Learned estimates of DFT results for known or invented materials.

YAsTeSe glass (atomic ratio Y:As:Te:Se = 11:4:59:26)
functional: ML-hybrid DFT (HSE06)
remark: a learned potential made the glass
predicted gap without tail states: 1.44 eV

GaGeSbTeSe glass (atomic ratio Ga:Ge:Sb:Te:Se = 5:29:4:52:10)
functional: ML-r2SCAN+D3
remark: a learned potential made the glass
predicted gap without tail states: 1.01 eV

SbTeS glass (atomic ratio Sb:Te:S = 14:39:47)
functional: ML-r2SCAN+D3
remark: a learned potential made the glass
predicted gap without tail states: 1.02 eV

Si–Al–Y–O glass (30.8 at.% Si, 1.4 at.% Al, 1.7 at.% Y and 66.2 at.% O)
functional: ML-hybrid DFT (HSE06)
remark: a learned potential made the glass
predicted gap with tail states: 6.24 eV

Si–Al–Y–La–O–N glass (20.9 at.% Si, 12.4 at.% Al, 4 at.% Y, 2.8 at.% La, 38.3 at.% O and 21.6 at.% N)
functional: ML-hybrid DFT (HSE06)
remark: a learned potential made the glass
predicted gap with tail states: 4.37 eV

GeAsTeSe glass (atomic ratio Ge:As:Te:Se = 25:14:24:37)
functional: ML-r2SCAN+D3
remark: a learned potential made the glass
predicted gap without tail states: 1.29 eV

amorphous Si63Ti37 oxide
functional: ML-DFT (r2SCAN)
remark: a learned potential made the glass
predicted gap with tail states: 3.38 eV

Al–Ta–O glass (19.5 at.% Al, 14.7 at.% Ta and 65.9 at.% O)
functional: ML-DFT (r2SCAN)
remark: a learned potential made the glass
predicted gap with tail states: 3.81 eV

Si–Sr–Al–Ti–O glass (14.9 at.% Si, 14.9 at.% Sr, 5.9 at.% Al, 3.5 at.% Ti and 60.7 at.% O)
functional: ML-DFT (r2SCAN)
remark: a learned potential made the glass
predicted gap with tail states: 3.64 eV

GaS glass (atomic ratio Ga:S = 53:47)
functional: ML-r2SCAN+D3
remark: a learned potential made the glass
predicted gap without tail states: 2.19 eV

Si–La–Al–Sc–O glass (17.9 at.% Si, 10.9 at.% La, 4.7 at.% Al, 2.9 at.% Sc and 63.6 at.% O)
functional: ML-hybrid DFT (HSE06)
remark: a learned potential made the glass
predicted gap with tail states: 5.74 eV

amorphous Al59Si41 oxide
functional: ML-hybrid DFT (HSE06)
remark: a learned potential made the glass
predicted gap with tail states: 5.61 eV

amorphous As54Al23Ti23 oxynitride with 39% N
functional: ML-DFT (r2SCAN)
remark: a learned potential made the glass
predicted gap with tail states: 1.95 eV

amorphous Si73Ta18Al9 oxynitride with 22% N
functional: ML-DFT (r2SCAN)
remark: a learned potential made the glass
predicted gap with tail states: 2.67 eV

amorphous Ge15As4Te75Se6
functional: ML-r2SCAN+D3
remark: a learned potential made the glass
predicted gap without tail states: 0.98 eV

Mg–Si–Ta–O–N glass (28.4 at.% Mg, 10.5 at.% Si, 4.8 at.% Ta, 46.2 at.% O and 10.1 at.% N)
functional: ML-DFT (r2SCAN)
remark: a learned potential made the glass
predicted gap with tail states: 3.30 eV